Learned estimates of DFT results for known or invented materials:

Calculations on Te/Zr site exchange in ZrTe2 [#194] (charge: 0) with ML-r2SCAN+rVV10 yield an energy required to interchange two atoms on nearby lattice sites of 5.57 eV.